TiRu₃O₈ [#71], ruthenium–titanium anti-site defect pair, charge: 0; ML-r2SCAN; formation energy of a pair of neighbouring anti-site defects -0.17 eV
ScTiCuSn₂S₇ [#123], tin–sulfur anti-site defect pair, charge: 0; ML-r2SCAN; formation energy of a pair of neighbouring anti-site defects 2.42 eV
Sc2O2Se [P63/mmc], O and Se on each other's sites, charge: 0; ML-r2SCAN; formation energy of a pair of neighbouring anti-site defects 3.89 eV
Ba₅Al₅In [#187], aluminum–indium anti-site defect pair, charge: 0; ML-r2SCAN; formation energy of a pair of neighbouring anti-site defects 0.59 eV
Ca₂Mn₂Al₄Ni₂Ir₃ [#157], iridium–nickel anti-site defect pair, charge: 0; ML-r2SCAN; formation energy of a pair of neighbouring anti-site defects -0.05 eV
Rb2LiNbS4 [P-1], Li and Nb on each other's sites, charge: 0; ML-r2SCAN+rVV10; formation energy of a pair of neighbouring anti-site defects 2.36 eV
MgSc14Al3Ni2Au [P4/nmm], Mg and Ni on each other's sites, charge: 0; ML-r2SCAN; formation energy of a pair of neighbouring anti-site defects 0.81 eV
Sr3Ga2Sb2 [Immm], Ga and Sb on each other's sites, charge: 0; ML-r2SCAN; formation energy of a pair of neighbouring anti-site defects 0.98 eV
CeZn3Si3Pt27 [Cm], Pt and Si on each other's sites, charge: 0; ML-r2SCAN; formation energy of a pair of neighbouring anti-site defects 0.85 eV
TaAl₂ [#180], aluminum–tantalum anti-site defect pair, charge: 0; ML-r2SCAN; formation energy of a pair of neighbouring anti-site defects 2.14 eV
Ag2ZnIn2S5 [Cm], Ag and Zn on each other's sites, charge: 0; ML-r2SCAN; formation energy of a pair of neighbouring anti-site defects 0.01 eV
Sn₃Se₂S₂ [#12], selenium–tin anti-site defect pair, charge: 0; ML-r2SCAN; formation energy of a pair of neighbouring anti-site defects 2.89 eV
In2GaP3 [P2/m], Ga and P on each other's sites, charge: 0; ML-r2SCAN+rVV10; formation energy of a pair of neighbouring anti-site defects 1.95 eV
BaCdSiO4 [Ama2], Ba and Si on each other's sites, charge: 0; ML-r2SCAN; formation energy of a pair of neighbouring anti-site defects 6.31 eV
TiNi₁₅Ge₄ [#123], nickel–germanium anti-site defect pair, charge: 0; ML-r2SCAN; formation energy of a pair of neighbouring anti-site defects 0.80 eV
BaC6 [P63/mmc], Ba and C on each other's sites, charge: 0; ML-r2SCAN; formation energy of a pair of neighbouring anti-site defects 8.81 eV
NH₄SCN [#14], nitrogen–carbon anti-site defect pair, charge: 0; ML-r2SCAN; formation energy of a pair of neighbouring anti-site defects 1.20 eV
ScZnSn₂ [#123], tin–scandium anti-site defect pair, charge: 0; ML-r2SCAN; formation energy of a pair of neighbouring anti-site defects 1.44 eV
Hf₄SiC₂ [#63], carbon–hafnium anti-site defect pair, charge: 0; ML-r2SCAN; formation energy of a pair of neighbouring anti-site defects 10.73 eV
BaIr₂As₂ [#15], iridium–arsenic anti-site defect pair, charge: 0; ML-r2SCAN; formation energy of a pair of neighbouring anti-site defects 2.92 eV
Ga₃In [#139], indium–gallium anti-site defect pair, charge: 0; ML-r2SCAN; formation energy of a pair of neighbouring anti-site defects 0.02 eV
Rh₂GeBi [#26], rhodium–germanium anti-site defect pair, charge: 0; ML-r2SCAN; formation energy of a pair of neighbouring anti-site defects 2.67 eV
chalcopyrite AlGaP₂, gallium–aluminum anti-site defect pair, charge: 0; ML-r2SCAN; formation energy of a pair of neighbouring anti-site defects 0.03 eV
YCuSi [P63/mmc], Cu and Si on each other's sites, charge: 0; ML-r2SCAN; formation energy of a pair of neighbouring anti-site defects 1.05 eV
Y₃Ir₃Al [#63], aluminum–iridium anti-site defect pair, charge: 0; ML-r2SCAN; formation energy of a pair of neighbouring anti-site defects 1.27 eV
CrHf₃S₈ [#166], chromium–sulfur anti-site defect pair, charge: 0; ML-r2SCAN+rVV10; formation energy of a pair of neighbouring anti-site defects 3.52 eV
Mg₃Pd₂Si₃ [#63], palladium–silicon anti-site defect pair, charge: 0; ML-r2SCAN; formation energy of a pair of neighbouring anti-site defects 0.63 eV
Zr₃MoN₄ [#221], zirconium–nitrogen anti-site defect pair, charge: 0; ML-r2SCAN; formation energy of a pair of neighbouring anti-site defects 8.93 eV
NiC₄O₄ [#205], nickel–carbon anti-site defect pair, charge: 0; ML-r2SCAN; formation energy of a pair of neighbouring anti-site defects 3.41 eV
Sc₅Si₃ [#193], scandium–silicon anti-site defect pair, charge: 0; ML-r2SCAN; formation energy of a pair of neighbouring anti-site defects 4.85 eV
Ba₃Ga₂Al₃ [#63], barium–gallium anti-site defect pair, charge: 0; ML-r2SCAN; formation energy of a pair of neighbouring anti-site defects 2.40 eV
C14H6S4 [C2/c], H and C on each other's sites, charge: 0; ML-r2SCAN+rVV10; formation energy of a pair of neighbouring anti-site defects 1.11 eV